# Approximate values from a learned model for possibly hypothetical materials

crystal; space group; theory; bulk modulus B [GPa]
EuNiC2; Cm; ML-r²SCAN; 115
trigonal Au2CuBaSb2; No. 164; ML-r²SCAN; 65
V2MnF2H; P4/nmm; ML-r²SCAN; 92
triclinic InAgAsO5; No. 2; ML-r2SCAN+rVV10; 87